Compound & Space group & Theory & Remark & Result \\
\hline
zirconium iron selenide ZrFe$_3$Se$_5$ & Cmcm & ML-r2SCAN meta-GGA & - & bulk modulus B$_0$ 53 GPa \\
Mg$_2$Cd$_2$TeSe$_3$ & C2 & ML-HSE06 hybrid DFT & - & ε$_∞$ 5.3 \\
Hf$_{0.59}$Na$_{0.41}$O$_{1.39}$ glass & - & ML-r²SCAN with HSE06's shift & a learned potential made the glass; this method failed a lab check & predicted band gap energy by the Tauc method 5.4 eV \\
NaSr$_3$Ba$_3$(BO$_3$)$_3$F$_4$ & R3m & ML-r2SCAN meta-GGA & without LO-TO splitting & highest optical phonon frequency at Γ 1244 1/cm \\
amorphous Hf0.62Zr0.27Y0.11Ox & - & ML-r²SCAN+rVV10 & a learned potential made the glass & ρ 8.0 g/cm³ \\
InW electrode on a-ZrO$_2$, with 2 interfacial O atoms per nm² & - & ML-r2SCAN meta-GGA & a learned potential made the glass & unrelaxed W$_{ad}$ 1.6 J m⁻² \\
NiTeSi & Cmcm & ML-r2SCAN meta-GGA & - & electrical resistivity at 300 K 28 μΩ·cm \\
Ta$_2$Co/CdTe(110) interface & - & ML-r2SCAN meta-GGA & - & interface energy per unit area 1.1 J m⁻² \\